# A fitted model's guesses for possibly hypothetical materials (not simulated directly)

crystal	symmetry	system	functional	remark	result
Ba2VO3(NbO4)	Cm	-	ML-r2SCAN	-	hole mass 5 m_e
TaC(100)/ML Bi2Se3	-	-	ML-r2SCAN+rVV10 with HSE06 band edges	this method failed a lab check	electron barrier -0.9 eV
Zn2(OH)3Cl (112)	Pnma, orthorhombic	from the bulk band edges	ML-HSE06	-	ionization energy 8.0 eV
CuNaSe4 (copper sodium selenide)	P21/m, monoclinic	(10-1) face, from the bulk band edges	ML-r2SCAN	-	ionization energy 4.7 eV